Note: every value here is a machine-learned estimate of the named method's result; none was calculated or measured. Some random noise has been added.

The ML-estimated r2SCAN data give the work of separation for an overlayer of TiN(001) on anti-CdI2-type Ta2C(01-11) with 0.12 ML of H at the buried interface (remark: not checked against measurements) as 2.0 J/m2.
Modelling the Sn(100)/rutile-type SnO2(101) stack with a sheet density of 6.4e14 C atoms per cm² between the layers (remark: this method failed a lab check: a work of adhesion's change between two substrates) with ML-estimated r2SCAN+rVV10, one finds that the relaxed separation energy per unit area is about 0.5 J/m2.
At the ML-estimated r2SCAN+rVV10 level, the relaxed separation energy per unit area for the Sr(001)/ZrN(110) (rock salt structure) stack with 11.3 B atoms per square nanometre between the layers (remark: this method has passed no lab check, and failed one on pairs that react) is 2.5 J/m2.
We report the ML-estimated r2SCAN+rVV10 impurity-modified work of separation for an overlayer of Cr(110) on Ta2C(01-12) (anti-CdI2 structure) with F at 0.42 monolayer coverage at the buried interface (remark: this method has passed no lab check, and failed one on pairs that react) as 1.6 J/m².
Entry for the Sn(100)/WSi2(001) (molybdenum disilicide structure) boundary decorated with Mn at 1/4 monolayer coverage (remark: this method has passed no lab check, and failed one on pairs that react): ML-estimated r2SCAN+rVV10 relaxed work of separation (cost per unit area of detaching the film, with the impurity on the more favourable face) = 2.25 J/m2.
The ML-estimated r2SCAN functional places the work of separation after relaxation for tugarinovite-type MoO2(100) coated with Sn(100), with N at 1.00 monolayer coverage at the boundary (remark: not checked against measurements) at about 0.1 J/m2.
Next is an interface holding 1.42 ML of B between Bi(0001) and NbO(110) (niobium monoxide structure) (remark: this method has passed no lab check, and failed one on pairs that react), where ML-estimated r2SCAN+rVV10 puts the work of separation (relaxed separated slabs minus the joined interface, per unit area, with the impurity on its preferred side) at 1.1 J/m2.
With the ML-estimated r2SCAN functional, the relaxed work of adhesion for Ir(001) in contact with rock salt-type VN(110) across an interface containing 3.5e14 C atoms per square centimetre (remark: not checked against measurements) works out to 2.9 J/m².
Turning to Ga(010) deposited over 8.8 S atoms per square nanometre on fluorite-type NiSi2(110) (remark: not checked against measurements), the ML-estimated r2SCAN work of separation after relaxation amounts to 0.5 J/m².
Within the ML-estimated r2SCAN approximation, the work of separation (relaxed separated slabs minus the joined interface, per unit area, with the impurity on its preferred side) for Au(001) on rutile-type IrO2(100) with 0.70 ML of Mn where the two meet (remark: not checked against measurements) takes the value about 1.48 J/m2.
For reference, the ML-estimated r2SCAN work of separation (relaxed separated slabs minus the joined interface, per unit area, with the impurity on its preferred side) for a layer of Pt(001) on a substrate of SrF2(111) (fluorite structure) with B at a coverage of 0.93 ML sandwiched between them (remark: not checked against measurements) is 0.18 J/m².
In the case of a film of Au(111) on baryte-type BaSO4(100) with H at an areal density of 6.1 nm^-2 at the interface (remark: this method failed a lab check: a work of adhesion's change between two substrates), the relaxed separation work from ML-estimated r2SCAN+rVV10 is 0.46 J/m2.
For Sr2TiO4(001) (K2NiF4 structure) coated with Cu(111), with 4.0 atoms of C per square nanometre at the boundary (remark: this method failed a lab check: a work of adhesion's change between two substrates), the relaxed separation energy per unit area at the ML-estimated r2SCAN+rVV10 level of theory is 1.5 J/m².
The entry for Al(001) in contact with C40-type TaSi2(0001) across an interface containing 5.1 atoms of C per square nanometre (remark: this method has passed no lab check, and failed one on pairs that react) records the ML-estimated r2SCAN+rVV10 relaxed work of separation as 2.57 J/m².
[ML-estimated r2SCAN+rVV10] The relaxed adhesion energy (work per area to split the interface, minimized over which surface keeps the impurity) for a film of Cr(110) on Ta2C(01-11) (anti-CdI2 structure) with Mg at a dose of 9.2e14 cm^-2 at the interface (remark: this method has passed no lab check, and failed one on pairs that react) is about 2.2 J/m2.
